Estimated by a model fitted to DFT

zinc oxide (ZnO), interstitial potassium atom neighboring substitutional chlorine on the oxygen site
functional: ML-predicted HSE
binding energy (positive if they attract) (Cl_O(+1) + K_i(+1) → Cl_O–K_i(+2)): -0.46 eV

ceria (CeO2), substitutional iron on the cerium site neighboring substitutional arsenic on the cerium site
functional: estimated HSE
binding energy (positive if they attract) (As_Ce(-3) + Fe_Ce(-2) → As_Ce–Fe_Ce(-5)): -0.15 eV

anatase titanium dioxide, substitutional silicon on the titanium site neighboring substitutional aluminum on the titanium site
functional: ML-predicted HSE
binding energy (positive if they attract) (Al_Ti(0) + Si_Ti(0) → Al_Ti–Si_Ti(0)): 0.31 eV

MgO [Fm-3m], N on O's site next to S on O's site
functional: surrogate HSE
binding energy (positive if they attract) (between neutral defects): 0.31 eV

CuAu-I ordered InGaAs2 [P-4m2], Ge on In's site next to Nb on In's site, an ordered alloy
functional: estimated HSE
binding energy (positive if they attract) (between neutral defects): 0.01 eV

beta-gallium oxide, oxygen self-interstitial neighboring substitutional lithium on the gallium site
functional: ML-predicted HSE
binding energy (positive if they attract) (Li_Ga(-1) + O_i(0) → Li_Ga–O_i(-1)): 1.59 eV

α-alumina, substitutional silicon on the aluminum site neighboring substitutional silicon on the aluminum site
functional: ML-predicted HSE
binding energy (positive if they attract) (between neutral defects): 2.34 eV

3C-silicon carbide, substitutional sulfur on the carbon site neighboring substitutional palladium on the carbon site
functional: ML-HSE
binding energy (positive if they attract) (Pd_C(-2) + S_C(+2) → Pd_C–S_C(0)): 1.54 eV

HZO (HfZrO4) [Pc, no. 7], substitutional tungsten on the hafnium site neighboring substitutional arsenic on the zirconium site, an ordered alloy
functional: surrogate HSE
binding energy (positive if they attract) (As_Zr(-3) + W_Hf(-2) → As_Zr–W_Hf(-5)): -0.13 eV

antiferrodistortive strontium titanate, titanium self-interstitial neighboring substitutional boron on the titanium site
functional: ML-predicted HSE
binding energy (positive if they attract) (between neutral defects): 4.14 eV

alpha-quartz silica [P3221, no. 154], substitutional gallium on the silicon site neighboring substitutional calcium on the silicon site
functional: ML-predicted HSE
binding energy (positive if they attract) (Ca_Si(-1) + Ga_Si(-1) → Ca_Si–Ga_Si(-2)): -0.22 eV

m-hafnium oxide, substitutional phosphorus on the hafnium site neighboring substitutional beryllium on the hafnium site
functional: surrogate HSE
binding energy (positive if they attract) (Be_Hf(-2) + P_Hf(-3) → Be_Hf–P_Hf(-5)): -0.48 eV

hexagonal lanthanum oxide [P-3m1, no. 164], interstitial sodium atom neighboring substitutional calcium on the lanthanum site
functional: surrogate HSE
binding energy (positive if they attract) (Fermi level at mid-gap): 0.42 eV

h-boron nitride [P63/mmc, no. 194], interstitial nickel atom neighboring an interstitial chlorine atom
functional: ML-HSE
binding energy (positive if they attract) (between neutral defects): 1.31 eV

rhombohedral perovskite lanthanum aluminate, lanthanum-site vacancy neighboring substitutional germanium on the aluminum site
functional: ML-HSE
binding energy (positive if they attract) (Ge_Al(+1) + v_La(+1) → Ge_Al–v_La(+2)): 0.07 eV

wurtzite BeO [P63mc], B on Be's site next to interstitial Cl
functional: ML-estimated HSE
binding energy (positive if they attract) (Fermi level at the conduction band's bottom): -0.46 eV